Machine-learning estimates, not calculations

With ML-r²SCAN+rVV10, we obtain for fcc Pd(100) grown on cubic YSb(100) an interface separation energy of 2.91 J/m^2.

Calculations on hexagonal NbN(10-10) grown on orthorhombic Si2N2O(100) with ML-r²SCAN+rVV10 (remark: this method failed a lab check: work of separation) yield an interface separation energy of 1.3 J/m^2.

Calculations on cubic Y2O3(110) grown on antiperovskite Sr3BiN(110) with ML-r²SCAN+rVV10 yield an interface separation energy of 1.04 J/m^2.

Calculations on rhombohedral Y2C(0001) grown on fluorite-type DyH2(111) with ML-r²SCAN+rVV10 yield an interface separation energy of 1.78 J/m^2.

Calculations on Pm-3m YMg(110) on Pmmn CuTe(001) with ML-r²SCAN+rVV10 yield an interface separation energy of 1.71 J/m^2.

With ML-r²SCAN+rVV10, we obtain for Cu(001) deposited on Pd-terminated delafossite-type PdCoO2(0001) (remark: this method has passed no lab check, and failed one on pairs that react) a work of interfacial separation per unit area of 4.42 J/m^2.

Calculations on Pmmn RuB2(001) on I41/amd Sn(110) with ML-r²SCAN+rVV10 yield an interface separation energy of 2.8 J/m^2.

Calculations on A15 Nb3Te(111) grown on monoclinic Hf2Te(100) with ML-r²SCAN+rVV10 yield an interface separation energy of 2.33 J/m^2.